Machine-learning estimates, not calculations

{"compound": "diamond-cubic Ge", "space_group": "Fd-3m", "system": "F at a site normally held by Ge and As at a site normally held by Ge side by side", "method": "estimated HSE06", "binding energy (positive if they attract) (As_Ge(+1) + F_Ge(-1) + e⁻ → As_Ge–F_Ge(-1)) [eV]": 1.41}
{"compound": "SiGe, ordered as zinc blende (the real alloy is random)", "system": "Be_Si-Pd_Si complex", "method": "ML-predicted HSE06", "binding energy (positive if they attract) (Be_Si(-2) + Pd_Si(0) → Be_Si–Pd_Si(-2)) [eV]": 0.09}
{"compound": "wurtzite GaN", "space_group": "P63mc", "system": "As on N's site next to Hf on Ga's site", "method": "surrogate HSE06", "neutral binding energy [eV]": -0.17}
{"compound": "3C-SiC", "system": "complex of an extra F atom between lattice sites and the Be-on-Si substitution at nearest-neighbour separation", "method": "surrogate HSE06", "neutral-state association energy [eV]": 3.66}
{"compound": "monoclinic ZrO2", "system": "substitutional Si on the Zr sublattice beside C replacing a Zr atom", "method": "ML-HSE06", "complex binding energy for total charge -5 [eV]": 0.64}
{"compound": "hexagonal La2O3", "space_group": "P-3m1", "system": "P_La-Ta_La complex", "method": "surrogate HSE06", "binding energy of the complex formed via P_La(-2) + Ta_La(+2) → P_La–Ta_La(0) [eV]": 1.16}
{"compound": "wurtzite AlN", "system": "P on N's site next to Zr on Al's site", "method": "estimated HSE06", "binding energy at E_F = the conduction band's bottom [eV]": 0.49}
{"compound": "bromellite (BeO)", "system": "B on Be's site next to C on Be's site", "method": "ML-HSE06", "binding energy (positive if they attract) (B_Be(+1) + C_Be(+2) → B_Be–C_Be(+3)) [eV]": -1.03}
{"compound": "monoclinic HfO2", "space_group": "P21/c", "system": "N on O's site next to Si on O's site", "method": "ML-estimated HSE06", "binding energy (positive if they attract) (N_O(-1) + Si_O(+2) → N_O–Si_O(+1)) [eV]": 2.33}
{"compound": "InGaZnO4", "space_group": "P2/m", "system": "nearest-neighbour configuration of substitutional F on the O site and the Ag-on-Ga substitution, an ordered alloy", "method": "ML-estimated HSE06", "stabilization energy of the pair in Ag_Ga(-2) + F_O(+1) → Ag_Ga–F_O(-1) [eV]": 1.3}
{"compound": "B1 MgO", "system": "C atom at an interstitial site beside substitutional Ga on the O sublattice", "method": "surrogate HSE06", "Fermi-level-dependent binding energy at mid-gap [eV]": 2.49}
{"compound": "Cu2O", "space_group": "Pn-3m", "system": "P_Cu substitutional defect in the first coordination shell of an interstitial C atom", "method": "surrogate HSE06", "energy gain upon P_Cu(+1) + C_i(+1) → P_Cu–C_i(+2) [eV]": 1.46}
{"compound": "ZrSiO4", "space_group": "I41/amd", "system": "As substituting for O and the F_i defect side by side", "method": "ML-HSE06", "binding energy, neutral complex from neutral partners [eV]": 2.92}
{"compound": "zinc-blende InP", "system": "Zr_In substitutional defect with one O atom in place of a host P atom as its nearest neighbour", "method": "ML-HSE06", "binding energy of the 0 complex [eV]": 0.65}
{"compound": "zinc-blende BAs", "system": "complex of a Be atom occupying a B site and an extra, interstitial N atom", "method": "ML-predicted HSE06", "binding energy of the pair in charge state -2 [eV]": -0.35}
{"compound": "rhombohedral LaAlO3", "system": "Lu substituting for La immediately neighbouring Sn substituting for La", "method": "ML-HSE06", "fixed-charge binding energy for Lu_La(0) + Sn_La(+1) → Lu_La–Sn_La(+1) [eV]": 0.06}
{"compound": "zincite (ZnO)", "system": "nearest-neighbor pair of a F atom at an interstitial site and Cl substituting for O", "method": "surrogate HSE06", "binding energy with the Fermi level at the valence band's top [eV]": -0.06}
{"compound": "Hf0.5Zr0.5O2 in hafnia's polar orthorhombic form, with Hf and Zr in alternate (001) planes", "system": "extra, interstitial oxygen atom beside a hafnium vacancy", "method": "ML-estimated HSE06", "binding energy (positive if they attract) (v_Hf(0) + O_i(+2) → v_Hf–O_i(+2)) [eV]": 2.41}
{"compound": "alpha-quartz SiO2", "space_group": "P3221", "system": "S occupying one O site immediately neighbouring Y substituting for Si", "method": "ML-estimated HSE06", "complex binding energy for total charge +2 [eV]": 3.55}
{"compound": "diamond cubic Si", "system": "Bi_Si-Li_i complex", "method": "ML-HSE06", "binding energy at E_F = the valence band's top [eV]": -0.36}
{"compound": "bulk 2H-WSe2", "system": "single Li interstitial next to one Co atom in an interstitial position", "method": "surrogate HSE06", "energy lowering upon pairing, Co_i(+1) + Li_i(+1) → Co_i–Li_i(+2) [eV]": -0.36}
{"compound": "zinc-blende GaAs", "space_group": "F-43m", "system": "Na_i interstitial beside N replacing an As atom", "method": "ML-predicted HSE06", "binding energy of the pair in charge state -1 [eV]": 0.13}
{"compound": "bixbyite In2O3", "space_group": "Ia-3", "system": "one W atom in place of a host In atom in the first coordination shell of a vacant O site", "method": "ML-HSE06", "binding energy with the Fermi level at the host's own trapped hole's level [eV]": -1.79}
{"compound": "cubic Y2O3", "space_group": "Ia-3", "system": "interstitial oxygen beside zinc substituting for yttrium", "method": "estimated HSE06", "fixed-charge binding energy for Zn_Y(0) + O_i(0) → Zn_Y–O_i(0) [eV]": 0.9}